Sc2PS (P4/mmm) by ML-r²SCAN → width of hyperbolic range 0.00 eV
Tb$_{3}$ReB$_{7}$ (Cmcm) by ML-r²SCAN → width of hyperbolic range 0.00 eV
LaCa$_{2}$Mo$_{3}$ (P6/mmm) by ML-r²SCAN → width of hyperbolic range 0.00 eV
Mn$_{2}$Pt$_{8}$Zn (C2/m) by ML-r²SCAN → width of hyperbolic range 0.00 eV
PdZn$_{4}$ (C2/m) by ML-r²SCAN → width of hyperbolic range 0.00 eV
Au6Ag2BAs (R-3) by ML-r²SCAN → width of hyperbolic range 0.00 eV
Ca$_{2}$Ag$_{5}$Cu$_{5}$ (Pmmm) by ML-r²SCAN → width of hyperbolic range 0.00 eV
TiNiAs (P$\bar{6}$2m) by ML-r²SCAN → width of hyperbolic range 0.00 eV
ScRhAuZn (I$\bar{4}$m2) by ML-r²SCAN → width of hyperbolic range 0.00 eV
Ba$_{2}$RhAg (R3m) by ML-r2SCAN+rVV10 → width of hyperbolic range 0.00 eV
La$_{3}$Y$_{4}$AlIn$_{18}$ (Pm) by ML-r²SCAN → width of hyperbolic range 0.00 eV
LaIrAuGa$_{2}$ (P4/nmm) by ML-r²SCAN → width of hyperbolic range 0.00 eV
Ba$_{2}$AuAl$_{4}$As$_{3}$ (P$\bar{4}$m2) by ML-r²SCAN → width of hyperbolic range 0.14 eV
In$_{5}$Ge$_{2}$ (C2/c) by ML-r²SCAN → width of hyperbolic range 0.00 eV
GdZrTaPo$_{2}$Se$_{4}$ (Pm) by ML-r2SCAN+rVV10 → width of hyperbolic range 0.03 eV
TiHoS$_{2}$ (R$\bar{3}$m) by ML-r²SCAN → width of hyperbolic range 0.00 eV